Machine-learning estimates, not calculations

The $\mathrm{P_{Hf}}$-$\mathrm{Cr_{i}}$ complex in monoclinic HfO$_2$ (space group P2$_1$/c) was studied in ML-predicted HSE06 hybrid DFT (remark: shallow levels aren't counted), where its charge-state transition level (-/2-) referenced to the VBM equals 4.74 eV.

Cr migration by the interstitial mechanism in ZrO2 (space group P42/nmc) (tetragonal, charge +1) was studied in surrogate r2SCAN meta-GGA, where its migration barrier equals 2.19 eV.

Within surrogate HSE06 hybrid DFT, Re on Ga's site next to interstitial N in zinc-blende GaP (space group F-43m) is found to have a binding energy of the complex for Fermi energy at the conduction band edge (isolated defects minus complex) of 0.43 eV.

Within ML-HSE06 hybrid DFT, the $\mathrm{I_{N}}$-$\mathrm{Te_{O}}$ complex in Si$_2$N$_2$O (space group Cmc2$_1$) (remark: shallow levels aren't counted) is found to have a charge-state transition level (3+/2+) referenced to the VBM of 0.13 eV.

Within ML-r2SCAN meta-GGA, Br migration by the interstitial mechanism in Ge (space group Fd-3m) (diamond-cubic, charge -1) is found to have a migration barrier of 1.12 eV.

The $\mathrm{C_{P}}$-$\mathrm{Ga_{P}}$ complex in zincblende InP was studied in surrogate HSE06 hybrid DFT (remark: shallow levels aren't counted), where its charge-state transition level (0/-) referenced to the VBM equals 0.83 eV.

Within ML-estimated HSE06 hybrid DFT, $\mathrm{Sb_{i}}$ diffusion in rhombohedral LiTaO$_3$ (space group R3c) (-1 charge state) is found to have a migration barrier of 0.88 eV.

$\mathrm{F_{i}}$ diffusion in rutile TiO$_2$ (space group P4$_2$/mnm) (-1 charge state) was studied in estimated r2SCAN meta-GGA, where its migration barrier equals 0.57 eV.